Rough figures, taken from calculations and perturbed at random.

If approximate DFT (r2SCAN) is used for vacancy-mediated Ag diffusion on the W sublattice in bcc W (Im-3m), the resulting diffusivity activation energy EA is about 5.06 eV.
Approximate DFT (r2SCAN) puts the diffusivity activation energy EA for vacancy-mediated Cu diffusion on the Rh sublattice in fcc Rh (Fm-3m) at about 3.00 eV.
Applied to vacancy-mediated Au diffusion on the Al sublattice in fcc Al (Fm-3m), approximate DFT (r2SCAN) gives the diffusivity activation energy EA as about 1.74 eV.
As for vacancy-mediated Nb diffusion on the Ta sublattice in bcc Ta (Im-3m), the diffusivity activation energy EA with approximate DFT (r2SCAN) comes out at 3.47 eV.
For Au migration by the vacancy mechanism in W (Im-3m, bcc, on W's site, paired with a vacancy of W), the diffusivity activation energy EA expected from approximate DFT (r2SCAN) is about 4.73 eV.
System: vacancy-mediated Mn diffusion on the Al sublattice in fcc Al (Fm-3m); functional: approximate DFT (r2SCAN); diffusivity activation energy EA: about 1.63 eV.
If approximate DFT (r2SCAN) is used for vacancy-mediated Zn diffusion on the Ag sublattice in fcc Ag (Fm-3m), the resulting diffusivity activation energy EA is about 1.62 eV.
